Surrogate-model predictions

Q: What does estimated r2SCAN+rVV10 give for monoclinic NbAs2(001) deposited on hexagonal LiPd(10-10)?
A: The interface separation energy is 2.82 J/m2.

Q: What does estimated r2SCAN+rVV10 give for hexagonal Zr(10-11) deposited on orthorhombic Y3Ge5(011)?
A: The interface separation energy is 3.14 J/m2.

Q: What does estimated r2SCAN+rVV10 give for hexagonal NbB2(0001) deposited on orthorhombic LaRh(111)?
A: The interface separation energy is 3.42 J/m2.

Q: What does estimated r2SCAN+rVV10 give for I4/mcm CuAl2(110) on P63/mmc Re(0001)?
A: The interface separation energy is 4.46 J/m2.